ML estimates

With ML-r2SCAN, quasi-harmonic to first order, we obtain for Ta2B (space group P-3m1) a r²SCAN orientation-averaged coefficient of linear thermal expansion at 300 K of 5 ppm/°C.
With ML-r2SCAN+rVV10, we obtain for Bi2Te2O (space group R-3m, No. 166) a mean linear CTE at 300 K of 14 ppm/°C.